- triclinic Sr4Hf3SnO12 (strontium hafnium tin oxide) in P-1, triclinic, Y_Sr: ML-DD-RSH-CAM (remark: further charges may be stable) transition level above valence band (+1/0) 6.50 eV
- monoclinic CsAu2F7 (cesium gold fluoride) in C2/c, monoclinic, Cl_F: ML-HSE (remark: further charges may be stable) transition level above valence band (+1/0) 0.70 eV
- monoclinic AgGaTeSe in Cc, monoclinic, Sr_Ag: ML-r²SCAN+rVV10 with HSE06 band edges (remark: further charges may be stable) transition level above valence band (+1/0) 1.27 eV
- monoclinic ordered ZrTe0.5S1.5 in C2/m, monoclinic, V_Te: ML-HSE (remark: further charges may be stable) transition level above valence band (+1/0) 0.61 eV
- orthorhombic SnWO4 (tin(II) tungstate) in Pnma, orthorhombic, Sn_i: ML-DD-RSH-CAM (remark: further charges may be stable) transition level above valence band (+1/0) 2.95 eV
- hexagonal Hf2N2Se in P6_3/mmc, hexagonal, Te_N: ML-r²SCAN with HSE06 band edges (remark: further charges may be stable) transition level above valence band (+1/0) 1.42 eV
- tetragonal Cu2ZnGeSe4 (CZGeSe) in I-4, tetragonal, Sb_Ge: ML-r²SCAN with HSE06 band edges (remark: further charges may be stable) transition level above valence band (+1/0) 0.63 eV
- phosphammite ((NH4)2HPO4), V_P: ML-r²SCAN+rVV10 with HSE06 band edges (remark: further charges may be stable) transition level above valence band (+1/0) 2.60 eV